# Machine-learning estimates for materials that may not exist (not first-principles results)

| crystal | functional | remark | interface separation energy [J m-2] |
|---|---|---|---|
| Ag (111) deposited on Li2O (111) (antifluorite type) | ML-r2SCAN+rVV10 | this method failed a lab check | 0.56 |
| Ni (001) deposited on RhSi (110) (FeSi type) | ML-r2SCAN+rVV10 | this method failed a lab check | 3.95 |
| Ir(111) on MoO2(100) (tugarinovite structure) | ML-r2SCAN+rVV10 | this method failed a lab check | 1.89 |
| Pt3Sn (111) deposited on MgAl2O4 (001) (spinel type) | ML-r2SCAN+rVV10 | this method failed a lab check | 0.76 |
| RuAl (110) deposited on PtSi (111) (MnP type) | ML-r2SCAN+rVV10 | this method failed a lab check | 3.41 |
| RuAl (110) deposited on LiTaO3 (11−20) (lithium niobate type) | ML-r2SCAN+rVV10 | this method failed a lab check | 1.64 |
| Al3Sc (111) deposited on ZnWO4 (010) (wolframite type) | ML-r2SCAN+rVV10 | this method failed a lab check | 1.16 |
| CuZn (110) deposited on NaTaO3 (010) (orthorhombic perovskite type) | ML-r2SCAN+rVV10 | this method failed a lab check | 0.59 |
| In (101) deposited on MoSi-terminated Mo5Si3 (110) (W5Si3 type) | ML-r2SCAN+rVV10 | this method failed a lab check | 2.37 |
| TiAl(101) on SrMoO4(001) (scheelite structure) | ML-r2SCAN+rVV10 | this method failed a lab check | 1.57 |
| Sb (0001) deposited on NbB (111) (CrB type) | ML-r2SCAN+rVV10 | this method failed a lab check | 1.45 |
| Os (0001) deposited on MoSi2 (001) (molybdenum disilicide type) | ML-r2SCAN+rVV10 | this method failed a lab check | 4.83 |
| Pb(111) on MoB2(01−12) (rhombohedral MoB2 structure) | ML-r2SCAN+rVV10 | this method failed a lab check | 1.94 |
| Al(111) on B-ended Ta2B(001) (CuAl2 structure) | ML-r2SCAN+rVV10 | this method failed a lab check | 3.24 |
| NiAl (110) deposited on BaO-terminated BaTiO3 (001) (cubic perovskite type) | ML-r2SCAN+rVV10 | this method failed a lab check | 0.82 |
| Na (110) deposited on Ti-terminated Ti3SiC2 (0001) (312 MAX type) | ML-r2SCAN+rVV10 | this method failed a lab check | 1.41 |
| Zn (0001) deposited on W-terminated W2B (001) (CuAl2 type) | ML-r2SCAN+rVV10 | this method failed a lab check | 3.31 |
| Re (0001) deposited on Ni2B (112) (CuAl2 type) | ML-r2SCAN+rVV10 | this method failed a lab check | 4.82 |
| Pd (001) deposited on Li2CO3 (001) (zabuyelite type) | ML-r2SCAN+rVV10 | this method failed a lab check | 0.54 |
| K (110) deposited on Mo2N (100) (anti-anatase type) | ML-r2SCAN+rVV10 | this method failed a lab check | 0.89 |
| Ag(111) on VC(001) (rock salt structure) | ML-r2SCAN+rVV10 | this method failed a lab check | 1.62 |
| Pt (111) deposited on NbB (010) (CrB type) | ML-r2SCAN+rVV10 | this method failed a lab check | 5.31 |
| Sr (111) deposited on B-terminated ZrB2 (0001) (aluminium diboride type) | ML-r2SCAN+rVV10 | this method failed a lab check | 3.47 |
| Fe(110) on Al-ended Ti2AlN(0001) (211 MAX structure) | ML-r2SCAN+rVV10 | this method failed a lab check | 3.97 |